Surrogate-model predictions

## P213 RuSi(100) on Pnnm PtO2(100)
ML-estimated r²SCAN+rVV10 results
work of separation: 3.25 J/m²

## Im-3m Fe(100) on P63/mmc MoTe2(0001)
ML-estimated r²SCAN+rVV10 results
remark: this method failed a lab check: work of separation
work of separation: 1.23 J/m²

## cubic Nb3Ge (100) with a body-centered cubic Mo (110) overlayer
ML-estimated r²SCAN+rVV10 results
work of separation: 4.44 J/m²

## I4/mmm SnF4(001) on F-43m CdS(110)
ML-estimated r²SCAN+rVV10 results
work of separation: 0.31 J/m²

## I-42d ZnSnAs2(100) on F-43m AlAs(110)
ML-estimated r²SCAN+rVV10 results
work of separation: 1.07 J/m²

## cubic Ar (100) with a cubic Fe (110) overlayer
ML-estimated r²SCAN+rVV10 results
remark: this method failed a lab check: work of separation
work of separation: 0.12 J/m²

## hexagonal NbN (10-10) with a cubic MgPd (110) overlayer
ML-estimated r²SCAN+rVV10 results
work of separation: 1.93 J/m²

## P21/c MoO2(100) on Cmcm LaRh(001)
ML-estimated r²SCAN+rVV10 results
work of separation: 1.81 J/m²